Machine-learning estimates, not calculations

crystal, symmetry, case, theory, remark, result
InGaZnO4, P2/m, "As_In-F_O complex, an ordered alloy", ML-predicted HSE06, -, binding energy (positive if they attract) (Fermi level at the conduction band's bottom) 0.39 eV
sinoite (Si2N2O), -, Mg on Si's site next to O on N's site, surrogate HSE06, -, fixed-charge binding energy (q = 0) 2.19 eV
bulk hexagonal BN, -, 1NN complex of Zn at a site normally held by B with Cu on the B sublattice, surrogate HSE06, shallow levels aren't counted, transition level below conduction band (-2/-3) 1.29 eV
α-Al2O3, R-3c, single Co interstitial and one Na atom in place of a host Al atom side by side, ML-HSE06, -, binding energy of the -2 complex 0.51 eV
zinc-blende ZnSe, F-43m, Al_Zn-V_Zn pair, ML-predicted HSE06, -, binding energy for Al_Zn(+1) + v_Zn(-1) → Al_Zn–v_Zn(0) 0.57 eV
CuAu-type InGaAs2, -, "complex of C substituting for In and Y in place of one In atom, an ordered alloy", estimated HSE06, -, binding energy with pair and constituents neutral 0.24 eV
monoclinic ZrO2, -, Sr substituting for Zr in the first coordination shell of an extra Co atom between lattice sites, surrogate HSE06, -, energy released by the reaction Sr_Zr(-2) + Co_i(+2) → Sr_Zr–Co_i(0) 1.15 eV
fcc Au, -, C_Au–V_Au pair, ML-predicted r2SCAN, -, rate-limiting migration barrier 0.32 eV
LiTaO3, R3c, "interstitial As diffusion, rhombohedral, charge -1", estimated HSE06, -, migration enthalpy 0.69 eV
3C-SiC, -, single Ge atom replacing Si and Cr substituting for C side by side, estimated HSE06, -, binding energy of the neutral pair 0.08 eV
cubic AlAs, -, substitutional Mg on the Al sublattice paired with a vacant As site, ML-estimated HSE06, shallow levels aren't counted, energy of the +2/0 transition above the valence band top 0.51 eV
wurtzite ZnO, -, "copper on the zinc site next to an extra, interstitial potassium atom", estimated HSE06, -, neutral binding energy 0.87 eV
fluorite CeO2, -, 1NN complex of the K-on-Ce substitution with the Ce monovacancy, ML-HSE06, shallow levels aren't counted, -1/-3 thermodynamic level below the CBM 2.07 eV
Si-I, -, "Ag_Si substitution next to an extra, interstitial Cr atom", ML-estimated HSE06, shallow levels aren't counted, (+1/0) level measured from the valence band maximum 0.41 eV
periclase (MgO), -, empty O lattice site paired with the K_i defect at nearest-neighbour distance, ML-estimated HSE06, -, association energy for v_O(0) + K_i(+1) → v_O–K_i(+1) 0.63 eV
α-quartz SiO2, -, Br on the O site next to C replacing an O atom, ML-predicted HSE06, -, "binding energy, neutral complex from neutral partners 3.35 eV"
HfSiO4, I41/amd, "interstitial W atom, q = +3, zircon-type", ML-predicted r2SCAN, -, activation energy for migration 1.09 eV
bulk 2H-MoS2, -, "Mg substituting for Mo paired with an extra, interstitial N atom", estimated HSE06, -, charge-conserving binding energy for Mg_Mo(-2) + N_i(0) → Mg_Mo–N_i(-2) 1.35 eV
monoclinic HfO2, -, In_Hf substitution paired with a Ni atom at an interstitial site, ML-predicted HSE06, -, binding energy (positive if they attract) (between neutral defects) 3.32 eV
GaAs, F-43m, "C migration by the interstitial mechanism, zinc-blende, charge +2", ML-estimated HSE06, -, activation energy for migration 1.1 eV
HfZrO4, Pc, "C on O's site next to S on O's site, an ordered alloy", ML-estimated HSE06, shallow levels aren't counted, transition level above valence band (+2/+1) 3.04 eV
CaF2, Fm-3m, I_F substitutional defect and the Cu interstitial side by side, ML-predicted HSE06, -, defect-pair binding energy for I_F(0) + Cu_i(+2) → I_F–Cu_i(+2) 0.74 eV
zinc-blende GaP, F-43m, As occupying one P site directly beside Re substituting for Ga, ML-estimated HSE06, -, binding energy of the pair in charge state +2 0.19 eV
tetragonal GeO2, -, Zn on Ge's site next to interstitial F, estimated HSE06, -, binding energy (positive if they attract) (Zn_Ge(0) + F_i(0) → Zn_Ge–F_i(0)) 1.04 eV